# Output of a DFT surrogate (not first-principles results)

- La₃Si in contact with amorphous SiO₂: ML-r2SCAN (remark: a learned potential made the glass; this method failed a lab check) effective work function 3.06 eV